Properties predicted by machine learning

## Co₂(TeO₃)I₂ (P2₁/m, No. 11)
ML-r²SCAN+U+rVV10 results
remark: without LO-TO splitting
highest phonon wavenumber at q = 0 (without LO–TO splitting): 730 cm-1

## SrTi₂SnN (P4/mmm, No. 123)
ML-r²SCAN+rVV10 results
remark: without LO-TO splitting
highest phonon wavenumber at q = 0 (without LO–TO splitting): 524 cm-1

## CuMnF₅ (C2/c, No. 15)
ML-r²SCAN+U results
remark: without LO-TO splitting
highest phonon wavenumber at q = 0 (without LO–TO splitting): 611 cm-1

## Sr₃ScAs₃ (Cmce, No. 64)
ML-DFT-r2SCAN results
remark: without LO-TO splitting
highest phonon wavenumber at q = 0 (without LO–TO splitting): 302 cm-1

## LiBa2ReN4 (P21/m)
ML-DFT-r2SCAN results
remark: without LO-TO splitting
highest phonon wavenumber at q = 0 (without LO–TO splitting): 954 cm-1

## SrMg2S3 (Immm)
ML-r²SCAN+rVV10 results
remark: without LO-TO splitting
highest phonon wavenumber at q = 0 (without LO–TO splitting): 362 cm-1

## Cu₂AlBS₄ (I4̄, No. 82)
ML-DFT-r2SCAN results
remark: without LO-TO splitting
highest phonon wavenumber at q = 0 (without LO–TO splitting): 602 cm-1

## K₄Ba₃Mg₇As₆P₁₄ (P1, No. 1)
ML-DFT-r2SCAN results
remark: without LO-TO splitting
highest phonon wavenumber at q = 0 (without LO–TO splitting): 431 cm-1